Machine-learning estimates, not calculations

ML-predicted r2SCAN+rVV10 predicts that Pnma SrHfO3(010) on R-3 CaSnO3(01-12) has a W_sep of 2.67 J m⁻².
ML-predicted r2SCAN+rVV10 predicts that Pm-3n Mo3Si(111) grown on Fm-3m Rb2PtCl6(111) (remark: this method failed a lab check: work of separation) has a W_sep of 1.64 J m⁻².
ML-predicted r2SCAN+rVV10 predicts that Pm-3m LaPb3(110) grown on I-4 Ti3Ge(110) has a W_sep of 1.98 J m⁻².
ML-predicted r2SCAN+rVV10 gives Im-3m Nb(111) grown on P-3m1 PdTe2(0001) a W_sep of 2.92 J m⁻².
ML-predicted r2SCAN+rVV10 predicts that Fm-3m Ar(110) grown on P6_222 CrSi2(10-10) has a W_sep of 0.19 J m⁻².
ML-predicted r2SCAN+rVV10 predicts that P6_3/mmc Ti3AlC2(0001) grown on F-43m AlP(110) (remark: this method failed a lab check: work of separation) has a W_sep of 2.98 J m⁻².
ML-predicted r2SCAN+rVV10 gives Pnma LaLuO3(100) grown on I4_1/a BaWO4(001) a W_sep of 1.02 J m⁻².
ML-predicted r2SCAN+rVV10 gives P6_3/mmc Os(0001) grown on Pm-3m YAg(111) a W_sep of 3.42 J m⁻².
ML-predicted r2SCAN+rVV10 gives P-31c Ti3O(10-10) grown on Pnma Nb2C(100) a W_sep of 4.2 J m⁻².
ML-predicted r2SCAN+rVV10 gives I4_1md NbP(103) grown on Fm-3m PmPo(100) a W_sep of 1.49 J m⁻².
ML-predicted r2SCAN+rVV10 gives P-62m TaN(10-10) grown on Cm ScAl3N4(010) [wurtzite (11-20)] (remark: this method failed a lab check: work of separation) a W_sep of 2.73 J m⁻².
ML-predicted r2SCAN+rVV10 predicts that I4/mmm HfH2(101) on I4/mmm In(001) has a W_sep of 1.49 J m⁻².
ML-predicted r2SCAN+rVV10 predicts that P6_3/mmc Er(0001) grown on F-43m NbFeSb(110) (remark: this method failed a lab check: work of separation) has a W_sep of 3.08 J m⁻².
ML-predicted r2SCAN+rVV10 gives I-42d MgGeAs2(001) grown on Pnnm FeAs2(101) a W_sep of 1.87 J m⁻².
ML-predicted r2SCAN+rVV10 predicts that P4_2/mnm Ti2N(110) grown on P4/mmm PdHg(101) has a W_sep of 3.26 J m⁻².
ML-predicted r2SCAN+rVV10 gives C2/m TaTe2(20-1) on Pm-3m VRh3(111) a W_sep of 1.73 J m⁻².
ML-predicted r2SCAN+rVV10 gives Pm-3n Nb3Ge(100) grown on Fm-3m ThO2(111) (remark: this method failed a lab check: work of separation) a W_sep of 1.38 J m⁻².
ML-predicted r2SCAN+rVV10 predicts that P6/mmm YGa2(10-11) grown on I4/mmm MoSi2(101) has a W_sep of 2.39 J m⁻².
ML-predicted r2SCAN+rVV10 gives Pm-3n V3Sn(100) grown on Fm-3m CdO(100) (remark: this method failed a lab check: work of separation) a W_sep of 2.48 J m⁻².
ML-predicted r2SCAN+rVV10 gives Fm-3m Cu(100) grown on Pmn2_1 Ag3PSe4(110) (remark: this method failed a lab check: work of separation) a W_sep of 1.58 J m⁻².
ML-predicted r2SCAN+rVV10 gives Ca(001) bonded to YB-terminated YB2(11−21) (remark: this method has passed no lab check, and failed one on pairs that react) a W_sep of 1.77 J m⁻².
ML-predicted r2SCAN+rVV10 predicts that Immm CsS(011) grown on R3m BaTiO3(11-20) has a W_sep of 0.46 J m⁻².
ML-predicted r2SCAN+rVV10 gives Pm-3n Nb3Pt(110) grown on P-6m2 WC(10-10) a W_sep of 5.53 J m⁻².
ML-predicted r2SCAN+rVV10 predicts that I4/mmm TiH2(101) grown on Pm-3m CoAl(110) has a W_sep of 2.72 J m⁻².
ML-predicted r2SCAN+rVV10 gives Fm-3m Co2FeSi(110) grown on Pnma ThS2(100) (remark: this method failed a lab check: work of separation) a W_sep of 1.48 J m⁻².
ML-predicted r2SCAN+rVV10 gives Cmce Ga(001) on F-43m AlAs(110) (remark: this method failed a lab check: work of separation) a W_sep of 0.91 J m⁻².
ML-predicted r2SCAN+rVV10 gives Pm-3m BaSnO3(100) grown on Fm-3m RbCl(100) a W_sep of 0.44 J m⁻².
ML-predicted r2SCAN+rVV10 gives I4_1md TaP(103) grown on Pna2_1 MgSiN2(100) (remark: this method failed a lab check: work of separation) a W_sep of 1.71 J m⁻².
ML-predicted r2SCAN+rVV10 gives Pnnm FeP2(101) grown on I4mm BaSrTi2O6(110) [perovskite (100)] a W_sep of 1.84 J m⁻².
ML-predicted r2SCAN+rVV10 gives Cmce P(010) grown on P-3m1 MgAl2C2(0001) a W_sep of 0.75 J m⁻².
ML-predicted r2SCAN+rVV10 gives TiN(001) on BaF2(111) (fluorite structure) (remark: this method failed a lab check: a work of adhesion's change between two substrates) a W_sep of 0.64 J m⁻².
ML-predicted r2SCAN+rVV10 gives P-3m1 ZrTe2(0001) grown on I4/m Zr5Te4(100) a W_sep of 0.33 J m⁻².